{"formula": "La3AlIn2Pd6", "sg": "P3, trigonal", "xc": "ML-r²SCAN", "highest phonon frequency ω_max [cm⁻¹]": 256}
{"formula": "SrBOF3", "sg": "P21/c", "xc": "ML-r²SCAN", "highest phonon frequency ω_max [cm⁻¹]": 1223}
{"formula": "AgTi2(AsO4)3", "sg": "R-3c, rhombohedral", "xc": "ML-r²SCAN", "highest phonon frequency ω_max [cm⁻¹]": 1015}
{"formula": "BaNi2O4", "sg": "P21/m, monoclinic", "xc": "ML-r2SCAN+U", "highest phonon frequency ω_max [cm⁻¹]": 653}
{"formula": "Na2MnCrF7", "sg": "P3121", "xc": "ML-r2SCAN+U", "highest phonon frequency ω_max [cm⁻¹]": 614}
{"formula": "Ba4SrPo5", "sg": "Immm", "xc": "ML-r2SCAN+rVV10", "highest phonon frequency ω_max [cm⁻¹]": 132}
{"formula": "Ca3SnTe4", "sg": "Cmmm, orthorhombic", "xc": "ML-r2SCAN+rVV10", "highest phonon frequency ω_max [cm⁻¹]": 215}
{"formula": "K7NaDy8O16", "sg": "P-1, triclinic", "xc": "ML-r²SCAN", "highest phonon frequency ω_max [cm⁻¹]": 569}
{"formula": "Nd4AlMoSe2O7", "sg": "P-1, triclinic", "xc": "ML-r²SCAN", "highest phonon frequency ω_max [cm⁻¹]": 726}
{"formula": "YInCl6", "sg": "P3m1", "xc": "ML-r2SCAN+rVV10", "highest phonon frequency ω_max [cm⁻¹]": 331}
{"formula": "BaSc2PdO6", "sg": "Pnma", "xc": "ML-r²SCAN", "highest phonon frequency ω_max [cm⁻¹]": 707}
{"formula": "BiRhF6", "sg": "R-3, rhombohedral", "xc": "ML-r2SCAN+U", "highest phonon frequency ω_max [cm⁻¹]": 595}
{"formula": "RbTiO(PO4)", "sg": "R-3m, rhombohedral", "xc": "ML-r²SCAN", "highest phonon frequency ω_max [cm⁻¹]": 1189}
{"formula": "SnBO3", "sg": "C2/c", "xc": "ML-r2SCAN+U", "highest phonon frequency ω_max [cm⁻¹]": 1404}
{"formula": "Zr5Ca3", "sg": "P63/mcm, hexagonal", "xc": "ML-r²SCAN", "highest phonon frequency ω_max [cm⁻¹]": 219}
{"formula": "AgHg2AlTe4", "sg": "I-42m, tetragonal", "xc": "ML-r²SCAN", "highest phonon frequency ω_max [cm⁻¹]": 315}
{"formula": "LiV3O8", "sg": "C2/m, monoclinic", "xc": "ML-r2SCAN+U", "highest phonon frequency ω_max [cm⁻¹]": 1096}
{"formula": "Hf5Ge3", "sg": "P63/mcm, hexagonal", "xc": "ML-r²SCAN", "highest phonon frequency ω_max [cm⁻¹]": 256}
{"formula": "RbLi6(LuO3)2F", "sg": "Pnma, orthorhombic", "xc": "ML-r²SCAN", "highest phonon frequency ω_max [cm⁻¹]": 715}
{"formula": "GaVO4", "sg": "Pnc2, orthorhombic", "xc": "ML-r²SCAN", "highest phonon frequency ω_max [cm⁻¹]": 883}
{"formula": "ZnNiPdO4", "sg": "Imma, orthorhombic", "xc": "ML-r2SCAN+U", "highest phonon frequency ω_max [cm⁻¹]": 654}
{"formula": "ScMgGa4", "sg": "Immm, orthorhombic", "xc": "ML-r²SCAN", "highest phonon frequency ω_max [cm⁻¹]": 278}
{"formula": "Mo3Cu4Si4", "sg": "Immm, orthorhombic", "xc": "ML-r²SCAN", "highest phonon frequency ω_max [cm⁻¹]": 457}
{"formula": "Mn10Al3Si6P", "sg": "P1", "xc": "ML-r²SCAN", "highest phonon frequency ω_max [cm⁻¹]": 459}
{"formula": "Sc2B3N2", "sg": "Cmmm, orthorhombic", "xc": "ML-r²SCAN", "highest phonon frequency ω_max [cm⁻¹]": 1244}
{"formula": "PbCO3", "sg": "Pnma, orthorhombic", "xc": "ML-r²SCAN", "highest phonon frequency ω_max [cm⁻¹]": 1563}
{"formula": "Tl2Hf3OBr12", "sg": "Cm, monoclinic", "xc": "ML-r²SCAN", "highest phonon frequency ω_max [cm⁻¹]": 577}
{"formula": "Li2CsF5", "sg": "C2/c, monoclinic", "xc": "ML-r2SCAN+U", "highest phonon frequency ω_max [cm⁻¹]": 630}
{"formula": "KScGe2O6", "sg": "C2/c, monoclinic", "xc": "ML-r²SCAN", "highest phonon frequency ω_max [cm⁻¹]": 931}
{"formula": "Cs2Sr2(CO3)3", "sg": "I213, cubic", "xc": "ML-r²SCAN", "highest phonon frequency ω_max [cm⁻¹]": 1539}
{"formula": "CuBi4O7", "sg": "Cmcm, orthorhombic", "xc": "ML-r²SCAN", "highest phonon frequency ω_max [cm⁻¹]": 634}
{"formula": "inverse perovskite Sm3InN", "xc": "ML-r²SCAN", "highest phonon frequency ω_max [cm⁻¹]": 417}